Crystal  Space group  Functional  Estimated least direct gap [eV]
Al2S5SrZn  No. 164  ML-HSEsol  2.70
spiroffite-type Co2O8Te3  -  ML-r2SCAN+U  3.18